# Machine-learning estimates for known or invented materials

Crystal; Method; Remark; Threshold voltage shift ΔVth [V]
a-SiO2/a-HfO2 (oxide layer: 50% Po + 50% Zr); ML-r2SCAN meta-GGA; "a learned potential made the glass; this method failed a lab check; the HfO2 is largely crystalline"; -0.679